# Values estimated by a neural network for possibly hypothetical materials

ML-HSE06 run on MnNi2AsO8 (Cmmm, #65) finished: estimated band gap = 0.0 eV
ML-G0W0 with spin-orbit coupling run on ScBr4 (P-1, #2) finished: estimated band gap = 4.2 eV
ML-HSE06 run on Sm2O2(TiO3) (Pbcn) (remark: 4f levels left out) finished: estimated band gap = 5.2 eV
ML-HSE06 run on NiSbSeSO2 (P2_1/c, #14) finished: estimated band gap = 0.6 eV
ML-HSE06 run on Cu3Al2(SeO3)6 (P2_1/c, #14) finished: estimated band gap = 3.6 eV
ML-HSE06 run on K2V5Ag3Ge5O25 (P4_122, #91) finished: estimated band gap = 3.4 eV
ML-GW (G0W0 from r2SCAN) run on SiAs2O5 (Cmc21) finished: estimated band gap = 6.9 eV
ML-HSE06 run on CeS2I2 (P1, #1) finished: estimated band gap = 1.5 eV
ML-HSE06 run on CaCu2F8 (P-1, #2) finished: estimated band gap = 3.2 eV
ML-DD-r2SCANH with spin-orbit coupling run on CsInH4 (Pnma, #62) finished: estimated band gap = 7.4 eV
ML-HSE06 run on PdSe6H2 (P-1) finished: estimated band gap = 1.4 eV
ML-HSE06 run on LiCr5S8 (Cm, #8) finished: estimated band gap = 2.0 eV
ML-HSE06 run on Na4AgP2Se7 (C222_1, #20) finished: estimated band gap = 0.9 eV
ML-G0W0 with spin-orbit coupling run on Ca2BiBr (C2/c, #15) finished: estimated band gap = 1.7 eV
ML-DD-r2SCANH with spin-orbit coupling run on GdBiO3 (Ama2) finished: estimated band gap = 4.1 eV
an ML model of an optimally tuned hybrid with spin-orbit coupling run on ordered MgTe0.5S0.5 (Pnma, #62) finished: estimated band gap = 3.8 eV